Learned estimates of DFT results (not first-principles results):

We ran ML-r2SCAN on Ni2In3 on Si(001) and found that its interfacial energy per unit area (γ<sub>int</sub>) is 0.75 J m⁻².

We ran ML-r2SCAN on a neutral O-site vacancy (V<sub>O</sub>) in Cs<sub>2</sub>U<sub>3</sub>Sb<sub>4</sub>O<sub>20</sub> in C2/m (O-rich) and found that its E<sub>f</sub> is 2.66 eV.

When an YPd<sub>2</sub>Sb(100) slab in Fm-3m is calculated with ML-r2SCAN, the surface formation energy is 1.01 J m⁻².

We ran ML-r²SCAN+rVV10 on Sn<sub>0.48</sub>Ga<sub>0.44</sub>Zn<sub>0.08</sub>O<sub>1.7</sub> glass (remark: a learned potential made the glass) and found that its gravimetric density is 6.07 g/cm³.

We ran ML-r2SCAN on Sc3CoC4 on AlAs(110) and found that its interfacial energy per unit area (γ<sub>int</sub>) is 0.21 J m⁻².

We ran ML-r2SCAN on Ni2ZnSnO2S2 in R-3 and found that its electron band mass is 2.17 m_e.

We ran ML-r2SCAN on Ga<sub>4</sub>P<sub>3</sub>N in P-43m and found that its orientation-averaged linear expansion coefficient α(300 K) is 5.7 10⁻⁶/K.

We ran ML-r2SCAN on ZrGaAl in P-6m2 and found that its plasma frequency is 2.55 eV.

We ran ML-GW (G0W0 from r²SCAN) on LiTiRhGe in F-43m and found that its predicted bandgap is 1.45 eV.

We ran ML-r2SCAN on a La<sub>3</sub>CoGa(11-1) slab in C2/m and found that its surface formation energy is 0.77 J m⁻².

When a Co<sub>3</sub>Ge<sub>2</sub>Si(001) slab in P1 is calculated with ML-r2SCAN, the vacuum work function is 4.68 eV.

When Mn<sub>6</sub>Sb<sub>3</sub>Pd<sub>6</sub>Au<sub>11</sub> in P-3m1 is calculated with ML-PBEsol, the resistivity ρ at 300 K is 24.5 μΩ-cm.

We ran ML-r²SCAN+rVV10 on BaSrZnSi<sub>2</sub>O<sub>7</sub> in P-42<sub>1</sub>m and found that its shear modulus of elasticity is 44.8 GPa.

We ran ML-r²SCAN+rVV10 on a C<sub>12</sub>H<sub>14</sub>HgN<sub>6</sub>S<sub>2</sub>(110) slab in P-1 and found that its surface formation energy is 0.16 J m⁻².

We ran ML-r²SCAN+rVV10 on SrHPO3·H2O in P21/c and found that its electron band mass is 1.68 m_e.

When H<sub>26</sub>C<sub>16</sub>N<sub>4</sub>O<sub>3</sub> in Cm is calculated with ML-r²SCAN+rVV10, the electron band mass is 7.7 m_e.